# Predictions of a model fitted to DFT for known or invented materials

formula & space group & theory & interband ε2 (5 eV) \\
\hline
Y3NiSn2 & Pnma & ML-r²SCAN+rVV10 & 8.4 \\